Every entry in this file is a machine-learned estimate of what the listed functional would return, not a calculated or measured result. Some random noise has been added.

With exchange and correlation described by estimated HSE06, the binding energy (separated minus paired, all defects neutral) for S substituting for Te with Mg at a site normally held by Zn as its nearest neighbour in ZnTe (F-43m) is 0.83 eV.
System: the nearest-neighbour configuration of Fe at an interstitial site and Ge substituting for Zn in zinc-blende ZnSe; functional: estimated HSE06; pair stabilization energy (energy saved by combining two neutral defects into a neutral complex): 1.27 eV.
If you need the pair binding energy (energy of the isolated neutral defects minus that of the neutral pair) for Si at a site normally held by W with an extra Ag atom on the monolayer as its nearest neighbour in monolayer WSe2, estimated HSE06 gives about 1.87 eV.
The short answer is that the estimated HSE06 binding energy (energy released when two neutral defects form a neutral pair) for the V_O defect paired with one O atom in an interstitial position at nearest-neighbour distance in bixbyite Y2O3 is about 7.8 eV.
Within estimated HSE06, the pair binding energy (energy of the isolated neutral defects minus that of the neutral pair) for a pair of adjacent defects in rhombohedral LaAlO3 comprising Cr at an interstitial site and Cl substituting for O comes to 0.2 eV.
If you need the neutral-pair binding energy for the 1NN complex of the Li interstitial with C occupying one Ga site in GaP (F-43m), estimated HSE06 gives about 0.32 eV.
In this work, the pair binding energy for a defect pair in bulk 2H-MoS2 with an extra F atom between lattice sites next to one O atom in place of a host S atom (remark: all defects neutral) at the estimated HSE06 level is 0.9 eV.
The estimated HSE06 number for the pair binding strength (energy by which the neutral pair lies below its separate neutral constituents) of the nearest-neighbour pair of one La atom in place of a host Ge atom and S at an interstitial site in quartz-type GeO2 is 2.5 eV.
Turning to the 1NN complex of an adsorbed Pd atom with substitutional C on the Se site in monolayer WSe2, the estimated HSE06 pair dissociation energy (energy needed to split the neutral pair into isolated neutral defects) amounts to about 2.5 eV.
For the pair binding energy (energy of the isolated neutral defects minus that of the neutral pair) of a pair of adjacent defects in ZnTe comprising a vacant Zn site and Si substituting for Te, estimated HSE06 yields 1.1 eV.
In estimated HSE06, the pairwise binding energy associated with a pair of adjacent defects in Ga2O3 comprising the O monovacancy and substitutional Cd on the Ga site (remark: all defects neutral) is 2.4 eV.
[estimated HSE06] The defect binding energy (pair and separate parts all uncharged, positive means bound) for O at an interstitial site paired with a single Bi atom replacing O at nearest-neighbour distance in Y2O3 (Ia-3) is 1.86 eV.
The pair binding energy (energy of the isolated neutral defects minus that of the neutral pair) for a defect pair in SrTiO3 (I4/mcm) with a single Pd interstitial next to substitutional Cl on the O site, according to estimated HSE06, is 0.0 eV.
Note on the nearest-neighbour configuration of one Te atom in place of a host C atom and Ge on the Si sublattice in 4H-SiC: pair binding energy (neutral charge states, negative if unbound) with estimated HSE06 is about 0.9 eV.
The complex binding energy (sum of the two neutral formation energies minus that of the neutral pair) for one As atom in place of a host Si atom in the first coordination shell of substitutional Br on the N site in Si3N4 (P63/m), according to estimated HSE06, is 2.8 eV.
For bulk hexagonal BN with the Hf_i defect sitting right next to the Ta interstitial, the pairing energy (isolated neutral defects minus neutral pair, positive if bound) expected from estimated HSE06 is 2.1 eV.
